A fitted model's guesses for possibly hypothetical materials (not simulated directly).

According to ML-hybrid DFT (HSE06), Ce on the Sr site (CeSr) in In2S6Sr3 in C2/c, No. 15 (remark: further charges may be stable) has a (+1/0) CTL above the VBM of 2.83 eV.

According to ML-r2SCAN with HSE06 band edges, Si on the Al site (SiAl) in AlGaN2 in Pmc21, No. 26 (remark: further charges may be stable) has a (+1/0) CTL above the VBM of 4.36 eV.

According to ML-r2SCAN with HSE06 band edges, a Te vacancy (VTe) in O12Sc6Te in R-3, No. 148 (remark: further charges may be stable) has a (+1/0) CTL above the VBM of 1.95 eV.

According to ML-DD-RSH-CAM, a Ge vacancy (VGe) in Al4Ge2SeTe in I-4, No. 82 (remark: further charges may be stable) has a (+1/0) CTL above the VBM of 0.70 eV.

According to ML-r2SCAN with HSE06 band edges, Zr on the La site (ZrLa) in AlLa3O6 in Cmc21, No. 36 (remark: further charges may be stable) has a (+1/0) CTL above the VBM of 5.01 eV.

At the ML-r2SCAN with HSE06 band edges level, Co on the B site (CoB) in Al3BO7Sn in P-1, No. 2 (remark: further charges may be stable) shows a (+1/0) CTL above the VBM of 0.53 eV.

According to ML-hybrid DFT (HSE06), Li in an interstitial position (Li_i) in Sc2Se2Te in C2/m, No. 12 (remark: further charges may be stable) has a (+1/0) CTL above the VBM of 0.95 eV.

At the ML-hybrid DFT (HSE06) level, Li on the Cu site (LiCu) in CdCu2Se4Si in Pmn21, No. 31 (remark: further charges may be stable) shows a (+1/0) CTL above the VBM of 0.01 eV.

At the ML-hybrid DFT (HSE06) level, Ti on the Ga site (TiGa) in GaN in F-43m, No. 216 (remark: further charges may be stable) shows a (+1/0) CTL above the VBM of 2.82 eV.

According to ML-r2SCAN+rVV10 with HSE06 band edges, a Mg vacancy (VMg) in Mg2PSb3Sn2 in C2, No. 5 (remark: further charges may be stable) has a (+1/0) CTL above the VBM of 0.26 eV.

According to ML-r2SCAN+rVV10 with HSE06 band edges, Al on the Zn site (AlZn) in SSeZn2 in I-42d, No. 122 (remark: further charges may be stable) has a (+1/0) CTL above the VBM of 2.83 eV.

According to ML-hybrid DFT (HSE06), Si on the Ga site (SiGa) in chalcopyrite AsGa2Sb (remark: further charges may be stable) has a (+1/0) CTL above the VBM of 1.09 eV.

At the ML-hybrid DFT (HSE06) level, Ca on the Sr site (CaSr) in O4SeSr in I41/a, No. 88 (remark: further charges may be stable) shows a (+1/0) CTL above the VBM of 0.73 eV.

According to ML-hybrid DFT (HSE06), an As vacancy (VAs) in AlAsTe in Cm, No. 8 (remark: further charges may be stable) has a (+1/0) CTL above the VBM of 0.29 eV.

At the ML-r2SCAN+rVV10 with HSE06 band edges level, a Se self-interstitial (Se_i) in BaCa3Se4 in R-3m, No. 166 (remark: further charges may be stable) shows a (+1/0) CTL above the VBM of 0.29 eV.

According to ML-hybrid DFT (HSE06), a N vacancy (VN) in BCa3Ge3N7 in P63/mmc, No. 194 (remark: further charges may be stable) has a (+1/0) CTL above the VBM of 2.44 eV.

According to ML-hybrid DFT (HSE06), Al on the H site (AlH) in C24H32O5 in P1, No. 1 (remark: further charges may be stable) has a (+1/0) CTL above the VBM of 1.75 eV.

According to ML-hybrid DFT (HSE06), Er on Ba's site in BaHf2O5 in C2/m (remark: further charges may be stable; 4f levels left out) has a (+1/0) CTL above the VBM of 4.90 eV.

According to ML-DD-RSH-CAM, Sb on the Se site (SbSe) in Ag3AuSe2 in I4132, No. 214 (remark: further charges may be stable) has a (+1/0) CTL above the VBM of 0.16 eV.

At the ML-r2SCAN with HSE06 band edges level, F on the O site (FO) in alumotantite (AlO4Ta) (remark: further charges may be stable) shows a (+1/0) CTL above the VBM of 4.49 eV.

According to ML-hybrid DFT (HSE06), Mn on the P site (MnP) in N3PTi in C2/c, No. 15 (remark: further charges may be stable) has a (+1/0) CTL above the VBM of 0.34 eV.

At the ML-hybrid DFT (HSE06) level, Br on the Se site (BrSe) in SSeSi in Cmmm, No. 65 (remark: further charges may be stable) shows a (+1/0) CTL above the VBM of 1.78 eV.

At the ML-hybrid DFT (HSE06) level, Fe on the O site (FeO) in BaBrHO in Pnma, No. 62 (remark: further charges may be stable) shows a (+1/0) CTL above the VBM of 3.22 eV.

According to ML-hybrid DFT (HSE06), an O vacancy (VO) in Gd2O3 in C2/m, No. 12 (remark: further charges may be stable) has a (+1/0) CTL above the VBM of 4.24 eV.

According to ML-r2SCAN with HSE06 band edges, an Al self-interstitial (Al_i) in Al2Ba3N4 in Pnma, No. 62 (remark: further charges may be stable) has a (+1/0) CTL above the VBM of 2.50 eV.

According to ML-PBE0, Al on the Si site (AlSi) in hafnon (HfO4Si) (remark: further charges may be stable) has a (+1/0) CTL above the VBM of 0.32 eV.

At the ML-r2SCAN with HSE06 band edges level, I on O's site in H2PdO2 in Immm (remark: further charges may be stable) shows a (+1/0) CTL above the VBM of 1.76 eV.

According to ML-DD-RSH-CAM, a Ba-on-Ag antisite (BaAg) in AgBaP in P63/mmc, No. 194 (remark: further charges may be stable) has a (+1/0) CTL above the VBM of 0.76 eV.

According to ML-r2SCAN with HSE06 band edges, a Sr-on-Bi antisite (SrBi) in Bi7O24SrTi6 in P1, No. 1 (remark: further charges may be stable) has a (+1/0) CTL above the VBM of 0.30 eV.

According to ML-r2SCAN with HSE06 band edges, Al on Zr's site in Ca3Zr6ZnO16 in Cmce (remark: further charges may be stable) has a (+1/0) CTL above the VBM of 0.97 eV.

According to ML-DD-RSH-CAM, a Na self-interstitial (Na_i) in NaO8Ta3 in Pm, No. 6 (remark: further charges may be stable) has a (+1/0) CTL above the VBM of 5.37 eV.

According to ML-r2SCAN with HSE06 band edges, Te on the N site (TeN) in N2SrZn2 in I4/mcm, No. 140 (remark: further charges may be stable) has a (+1/0) CTL above the VBM of 1.80 eV.